# Neural-network predictions for known or invented materials (not first-principles results)

## (3$\bar{1}$$\bar{2}$7)-oriented rhombohedral In$_6$AlAs$_7$ surface (R3, no. 146)
an ML model of the study of adsorption in HSE06 (starting from r2SCAN's structures) results
adsorption energy of S by HSE06: -0.05 eV

## monoclinic CaFe$_3$O(SbO$_4$)$_3$ (P2$_1$/m, no. 11)
ML-r2SCAN+U results
hole mass: 3.7 m_e